# Estimates from a network trained on simulations for known or invented materials

With ML-DFT (r2SCAN), we obtain for an amorphous SiO2–HfO2 dielectric stack incorporating a layer of C–Ba–O with cation fractions of 75% C and 25% Ba (remark: a learned potential made the glass; this method failed a lab check; the HfO2 is largely crystalline) a change in threshold voltage of -0.97 V.

With ML-DFT (r2SCAN), we obtain for the V(P)^0 defect in osmium phosphide (Os3P) (I-4) (P-rich growth conditions) a formation energy of 3.0 eV.

Calculations on lutetium aluminum fluoride (LuAlF7) (P21) with ML-hybrid DFT (HSE06) yield a predicted E_gap of 3.5 eV.

Calculations on the GeSe3 homobilayer with ML-r2SCAN+rVV10 (remark: this method failed a lab check) yield an interfacial work of separation of 0.27 J m-2.